# A fitted model's guesses (not simulated directly)

At the ML-r²SCAN level, AcRhSi$_3$ (C2/m, monoclinic) shows a states at the Fermi level of 0.358 per eV per atom.
According to ML-r²SCAN+U+rVV10, YKMnCl$_6$ (P$\bar{3}$1c, trigonal) has an electron density of states mass of 9.4 m_e.